Neural-network predictions for possibly hypothetical materials (not simulated directly).

ML-PBEsol run on (221)-oriented barium germanate surface [Pm-3m] finished: work function φ = 4.83 eV
ML-r²SCAN run on (101)-oriented Mn2CoIn surface [Imm2] finished: work function φ = 4.04 eV